Approximate values from a learned model for possibly hypothetical materials.

ML-r2SCAN with HSE06's shift run on Se₄₉Ge₃₀Te₂₁ glass (remark: a learned potential made the glass; this method failed a lab check) finished: predicted Tauc gap = 1.08 eV
ML-r2SCAN with HSE06's shift run on Ge₃₈Se₃₃Zn₂₉ glass (remark: a learned potential made the glass; this method failed a lab check) finished: predicted Tauc gap = 0.90 eV
ML-r2SCAN with HSE06's shift run on WO₃-GeO₂-ZnO-B₂O₃ glass (molar ratio 54.6:32:10.3:3.1) (remark: a learned potential made the glass; this method failed a lab check) finished: predicted Tauc gap = 4.31 eV
ML-r2SCAN with HSE06's shift run on SiO₂-HfO₂-La₂O₃ glass (molar ratio 46.8:36.3:17) (remark: a learned potential made the glass; this method failed a lab check) finished: predicted Tauc gap = 6.05 eV
ML-r2SCAN with HSE06's shift run on CaO-SiO₂ glass (molar ratio 53:47) (remark: a learned potential made the glass; this method failed a lab check) finished: predicted Tauc gap = 6.14 eV
ML-r2SCAN with HSE06's shift run on HfO₂-La₂O₃-PbO glass (molar ratio 65.4:23.5:11.1) (remark: a learned potential made the glass; this method failed a lab check) finished: predicted Tauc gap = 4.29 eV
ML-r2SCAN with HSE06's shift run on HfO₂-GeO₂-Ga₂O₃ glass (molar ratio 82.5:11.6:5.8) (remark: a learned potential made the glass; this method failed a lab check) finished: predicted Tauc gap = 5.27 eV
ML-r2SCAN with HSE06's shift run on amorphous Al43Hf41Ta16 oxide (remark: a learned potential made the glass; this method failed a lab check) finished: predicted Tauc gap = 5.08 eV
ML-r2SCAN with HSE06's shift run on HfO₂-Lu₂O₃-La₂O₃ glass (molar ratio 79.5:13.3:7.2) (remark: a learned potential made the glass; this method failed a lab check) finished: predicted Tauc gap = 5.51 eV
ML-r2SCAN with HSE06's shift run on amorphous Mo64Bi28N8 oxide (remark: a learned potential made the glass; this method failed a lab check) finished: predicted Tauc gap = 3.82 eV
ML-r2SCAN with HSE06's shift run on SiO₂-Y₂O₃-Al₂O₃ glass (molar ratio 78:14:7.9) (remark: a learned potential made the glass; this method failed a lab check) finished: predicted Tauc gap = 6.57 eV
ML-r2SCAN with HSE06's shift run on SnO₂-GeO₂-WO₃ glass (molar ratio 44:28:28) (remark: a learned potential made the glass; this method failed a lab check) finished: predicted Tauc gap = 3.83 eV